Approximate values: calculated results with some random noise added.

In approximate r²SCAN, the segregation energy from bulk Si associated with tellurium substituted for germanium or silicon at the interface of Si0.5Ge0.5 grown on Si(110) (0.6×10¹⁴ cm⁻²) (remark: the alloy is an ordered stand-in) is about -0.1 eV.
Going by approximate r2SCAN+rVV10 with HSE06 band edges, the conduction band offset of PtTeSe with respect to WSSe for PtTeSe on WSSe should be -0.8 eV.
Approximate r²SCAN | Cu interstitial migration in ordered ferroelectric Hf0.5Zr0.5O2 (doubly positive, unpaired electrons: 1) | ΔEm ([1 0 0] direction) | 1.96 eV
Going by approximate HSE, the ΔE_seg (Si0.25Ge0.75 bulk → interface) for Cu in an interfacial interstitial site of the Ge-on-Si0.25Ge0.75(001) heterostructure (1.59×10¹⁴ cm⁻²) (remark: another sort of site lies lower; the alloy is an ordered stand-in) should be about 0.05 eV.
The ΔEm ([1 0 0] direction) obtained with approximate HSE for Au interstitial migration in ordered ferroelectric Hf0.5Zr0.5O2 (triply positive) (remark: r2SCAN's barrier changed by +0.33 eV from the smaller supercell to the larger, so it may not be converged in the cell's size) is about 2.1 eV.
Our approximate HSE estimate of the charge-state transition level (−/0) referenced to the VBM for La on Zr's site next to Sr on Zr's site in monoclinic ZrO2 (P21/c) (remark: the host may rearrange around La_Zr–Sr_Zr(0); the host may rearrange around La_Zr–Sr_Zr(-1)) is 0.59 eV.
We report the approximate HSE06+SOC conduction band offset of Al0.5625Ga0.4375As with respect to In0.4375Ga0.5625P for In0.4375Ga0.5625P/Al0.5625Ga0.4375As on Al0.5625Ga0.4375As(001) as 0.27 eV.
Note on Mo0.5W0.5Se2 on MoSSe (remark: this method failed a lab check: barrier for holes): valence band offset of MoSSe with respect to Mo0.5W0.5Se2 with approximate r2SCAN+rVV10 with HSE06 band edges is about 0.3 eV.
System: the GaSb–In0.25Al0.75As0.6875Sb0.3125 heterointerface (substrate: GaSb(110)); functional: approximate HSE06+SOC; valence band offset of GaSb with respect to In0.25Al0.75As0.6875Sb0.3125: 0.8 eV.
The value we adopt for the approximate HSE charge-state transition level (−/0) referenced to the VBM of the complex formed by a Li-on-Zn substitution and a Li-on-Zn substitution in O1 Zn1 is 0.01 eV.
Note on Si-site S at the junction of amorphous Ti0.33(Si,Ge)0.67 with Si0.5Ge0.5 (sample no. 4, layer 3, site no. 1, local environment: 3 Ge, 1 Si): segregation energy E_seg from the bulk with approximate r2SCAN (VASP, relaxed, k points: 4) is -1.2 eV.
If you need the charge-state transition level (2−/0) under the CBM for the complex formed by a Ge vacancy and a Si-on-Ge substitution in α-quartz GeO2 (P3_121) (remark: Si_Ge–v_Ge(0) has rearranged away from the named sites; the host may rearrange around Si_Ge–v_Ge(0); the host may rearrange around Si_Ge–v_Ge(-2); Si_Ge–v_Ge can rearrange into a lower defect), approximate HSE gives 1.4 eV.
